| Compound | Symmetry | System | Theory | Formation energy of a close antisite pair [eV] |
|---|---|---|---|---|
| Zn4As6N12S | #217 | paired N-on-S and S-on-N antisites, charge: 0 | ML-r²SCAN | 4.14 |